Task: estimate the ML-r2SCAN+rVV10 with HSE06 band edges result for an I4/mcm TiSb2 (112) contact on R-3c CaCO3 (10-14) (remark: this method failed a lab check).
Answer: n-type barrier height 3.12 eV

Task: estimate the ML-DFT (r2SCAN) result for bismuth telluride (Bi4Te5) (C2/m).
Answer: incompressibility 23.1 GPa

Q: What does ML-DFT (r2SCAN) give for Pb2Pd(SO3)2Cl2 (Pm)?
A: The valence-band hole effective mass is 1.65 m0.

Task: estimate the ML model of the study of adsorption in HSE06+D4 (starting from r2SCAN's structures) result for the (4 0 -3) surface plane of Fe-Co compound Fe2Co3 (C2/m).
Answer: CO adsorption energy (HSE06+D4) -1.84 eV

Task: estimate the ML-r2SCAN+rVV10 result for the (1 0 0) surface plane of AlSBr (Pca21).
Answer: surface energy γ 0.15 J m-2

Task: estimate the ML-DFT (r2SCAN) result for yttrium indium oxide (YIn3O6) (P1).
Answer: incompressibility 163 GPa

Task: estimate the ML-r2SCAN+rVV10 result for an I41md NbAs (001)/C2/m NbTe2 (20-1) stack, fit 2 (remark: this method failed a lab check).
Answer: ideal work of separation 2.24 J m-2

Q: What does ML-r2SCAN+rVV10 give for cesium calcium oxide (Cs2Ca2O3) (I213) (remark: without LO-TO splitting)?
A: The top zone-centre optical mode is 537 1/cm.

Task: estimate the ML-DFT (PBEsol) result for the (1 1 1) surface plane of Tb-Ru-Ni compound TbRuNi2 (Pnma).
Answer: WF 3.59 eV

Task: estimate the ML-hybrid DFT (HSE06) result for an Al-for-Si substitution (Al_Si) in SiSeO (Cmmm) (remark: further charges may be stable).
Answer: (+1/0) donor level above the valence band 0.10 eV

Q: What does ML-r2SCAN+rVV10 give for Ba2BeZn2CdAs4 (P-1)?
A: The formation energy per atom is -0.76 eV/atom.

Q: What does ML-r2SCAN+rVV10 give for glassy C13N30Te57 (3.087 g/cm3) (remark: a learned potential made the glass)?
A: The Young's modulus E is 77 GPa.

Q: What does ML-DFT (r2SCAN) give for lanthanum copper tin oxide (La2CuSnO6) (P21/m)?
A: The valence-band hole effective mass is 1.44 m0.

Task: estimate the ML-DFT (r2SCAN) result for hafnium rhodium arsenide (Hf2RhAs) (P21/m).
Answer: estimated bandgap 0.00 eV

Q: What does ML-r2SCAN with HSE06 band edges give for Mg2Cu/SiGe (100) (remark: this method failed a lab check)?
A: The n-type barrier height is 0.55 eV.

Task: estimate the ML-r2SCAN+rVV10 result for the (0 0 1) surface plane of C14H6Cl2CuN2O8 (P-1).
Answer: surface energy γ 0.17 J m-2